Estimates, from a fitted model

# ML-estimated C_12 [gigapascals]; ML-estimated total thermal conductivity [W/(m K)]; ML-estimated enthalpy of formation [eV/atom]; ML-estimated modulus of rigidity [GPa]; ML-estimated Debye temperature [K]
VAu 110, 23.3, -0.07, 69, 280
BaMg0.22Nb0.78O3 80, 1.91, -3.2, 75, 430
Zn0.74Fe0.18Mg0.08Al1.96Au0.04O4 170, 7.4, -3.0, 99, 720
Ga0.076Fe0.874O 130, 4.00, -1.5, 53, 470